# Approximate values from a learned model for possibly hypothetical materials

Task: estimate the ML-r²SCAN result for YFePt4 intermetallic [P-6m2].
Answer: abs. cross section per particle volume (small sphere in water, 700–1350 nm) 3.87 μm²/μm³